ML-r2SCANh gives Ba2Ge2As3P (C2) (remark: without LO-TO splitting) an ω_max(Γ) of 356 cm-1. ML-r2SCAN+rVV10 predicts that Ni2WS4 (P-42m) (remark: without LO-TO splitting) has an ω_max(Γ) of 454 cm-1. ML-HSE06 predicts that orthorhombic Li2SnUO6 (Pnn2, orthorhombic) (remark: without LO-TO splitting) has an ω_max(Γ) of 807 cm-1. ML-r²SCAN gives cubic La3Ir4Sn4 (I-43m, cubic) (remark: without LO-TO splitting) an ω_max(Γ) of 227 cm-1. ML-r2SCAN+U predicts that triclinic InVO3 (P-1, triclinic) (remark: without LO-TO splitting) has an ω_max(Γ) of 687 cm-1. ML-r²SCAN predicts that cubic PdTi5 (F-43m, cubic) (remark: without LO-TO splitting) has an ω_max(Γ) of 308 cm-1. ML-r²SCAN gives orthorhombic LiInSeS (Pmc21, orthorhombic) (remark: without LO-TO splitting) an ω_max(Γ) of 386 cm-1. ML-r²SCAN predicts that BaNb2O6 (P21/c) (remark: without LO-TO splitting) has an ω_max(Γ) of 882 cm-1. ML-r²SCAN gives LaErS3 (P21/m) (remark: without LO-TO splitting) an ω_max(Γ) of 331 cm-1. ML-r²SCAN gives triclinic Ti4GaSi7 (P-1, triclinic) (remark: without LO-TO splitting) an ω_max(Γ) of 440 cm-1. ML-r²SCAN gives triclinic B27As25N2 (P1, triclinic) (remark: without LO-TO splitting) an ω_max(Γ) of 987 cm-1. ML-r²SCAN gives tetragonal W3AlGe2 (P4/mmm, tetragonal) (remark: without LO-TO splitting) an ω_max(Γ) of 331 cm-1.